# Estimates from a network trained on simulations for real and hypothetical materials

## monoclinic Ca2Cu2Ir3 (C2/m), (001)-oriented surface
ML-r2SCAN results
work function Φ: 2.73 eV

## monoclinic AlNi3YZn (P2/m)
ML-r2SCAN results
remark: without LO-TO splitting
highest optical phonon frequency at Γ: 359 cm⁻¹

## hexagonal MoP(0001)/TiO2(101) [I41/amd]
ML-r2SCAN+rVV10 results
remark: this method failed a lab check
ideal work of separation: 2.12 J m-2

## hexagonal AgCaNi4 (P-6m2), (10-10)-oriented surface
ML-RPBE results
CH3 adsorption energy (RPBE): 0.44 eV

## Mg3Au/amorphous Al2O3, interfacial oxygen 4.5 nm⁻²
ML-r2SCAN results
remark: a learned potential made the glass; this method failed a lab check
effective metal work function: 3.58 eV

## tetragonal MgSe4Zn3 (I-42m)
ML-G0W0 with spin-orbit coupling results
estimated band gap: 3.04 eV

## MgFeCo3Sb2 (P4/mmm)
ML-r2SCAN+rVV10 results
Drude plasma frequency: 3.36 eV

## hexagonal C6ClKLa2N6O6 (P63/m)
ML-r2SCAN results
estimated band gap: 4.71 eV

## orthorhombic BiO5RbSr2 (Immm), (011)-oriented surface
ML-r2SCAN+rVV10 results
valence band maximum below the vacuum level: 3.89 eV

## orthorhombic Cs2O2Zn (Ibam), (010)-oriented surface
ML-r2SCAN results
valence band maximum below the vacuum level: 2.16 eV

## cubic MoO4Sn (P213)
ML-r2SCAN+rVV10 results
heat of formation: -1.89 eV/atom

## hexagonal Hf(0001) on top of rhombohedral CsGeI3(11-20)
ML-r2SCAN+rVV10 with HSE06 band edges results
remark: this method failed a lab check
electron injection barrier: 0.86 eV

## cubic Nb3Au(100)/cubic Fe(110)
ML-r2SCAN+rVV10 results
remark: this method failed a lab check
ideal work of separation: 4.52 J m-2

## Lu3Ga/amorphous ZrO2, interfacial oxygen 2 nm⁻²
ML-r2SCAN results
remark: a learned potential made the glass
work per unit area to separate the interface without relaxation: 4.85 J m-2

## SbNb/amorphous Al2O3
ML-r2SCAN results
remark: a learned potential made the glass; this method failed a lab check
effective metal work function: 4.64 eV

## monoclinic FeHg2In2O4Se (P21/c)
ML-HSE06 results
estimated band gap: 0.28 eV